an ML model of a dielectric-dependent hybrid with spin–orbit coupling predicts that Ca0.5Pb0.5Zr0.75Ti0.25O3/BiGaO3 on Ba0.5Ca0.5TiO3(001) (remark: this method failed a lab check) has a ΔEc (BiGaO3 relative to Ca0.5Pb0.5Zr0.75Ti0.25O3) of -0.32 eV.